Crystal & Space group & Case & Theory & Remark & Result \\
\hline
Hf2SiGeO8 & I4/mmm & at 300 K & ML-DFT-r2SCAN & - & monoisotopic lattice thermal conductivity 13.1 W m⁻¹ K⁻¹ \\
Fe (110)/CaO (110) interface & - & - & ML-r²SCAN+rVV10 & this method failed a lab check & reversible work per unit area to separate the interface into two free surfaces 1.92 J m-2 \\
HfSi/a-SiO$_{2}$ interface & - & - & ML-DFT-r2SCAN & a learned potential made the glass & work of separation with slabs frozen at the interface geometry 1.39 J m-2 \\
MnRh2S4 & Fd-3m & Mn and Rh on each other's sites, charge: 0 & ML-DFT-r2SCAN & - & defect formation energy E$_{form}$ of a closely spaced antisite pair 1.24 eV \\
KTa$_{0.75}$Nb$_{0.25}$O$_{3}$/NaSbO$_{3}$ grown on SrTiO$_{3}$(001) & - & - & an ML model of a dielectric-dependent hybrid with spin–orbit coupling & this method failed a lab check & conduction-band edge of NaSbO$_{3}$ above that of KTa$_{0.75}$Nb$_{0.25}$O$_{3}$ -0.80 eV \\
Pt-Sn-Be compound Pt$_{4}$Sn$_{2}$Be$_{5}$ & I4mm, #107 & (100) surface plane & an ML model of the study of adsorption in HSE06 (starting from r²SCAN's structures) & - & ΔE_Cl* (HSE06) -1.45 eV \\
Y4InGa3 & Pmm2 & - & ML-DFT-r2SCAN & - & estimated VBM–CBM gap 0.00 eV \\
SbInTe & P3m1, #156 & - & ML-r²SCAN+rVV10 & - & estimated VBM–CBM gap 0.03 eV \\
CsPr$_{3}$Sn$_{4}$O$_{13}$ (cesium praseodymium tin oxide) & P$\bar{1}$, #2 & - & ML-DFT-r2SCAN & - & effective hole mass 7.1 m₀ \\
Ca$_{2}$P$_{2}$S$_{6}$ & P2$_{1}$/c, #14 & F$_{S}$ center & ML-r²SCAN with HSE06 band edges & further charges may be stable & trap level E$_{t}$ − E$_{v}$ (+1/0) 1.86 eV \\
NiSnO$_{3}$ (nickel tin oxide) & R$\bar{3}$, #148 & - & ML-r²SCAN+U+rVV10 & - & bulk modulus B$_{0}$ 190 GPa \\
amorphous SiO$_{2}$/HfO$_{2}$ with a mixed-oxide dipole layer (75% Pa, 25% B) & - & - & ML-DFT-r2SCAN & a learned potential made the glass; this method failed a lab check; the HfO2 is largely crystalline & shift in threshold voltage -0.235 V \\